Calculated results with some random noise added

At the approximate HSE06 level, a nearest-neighbor pair of Si on the Ge site and substitutional Hf on the Ge sublattice in α-quartz GeO2 shows a transition level above valence band (+1/0) of -0.04 eV.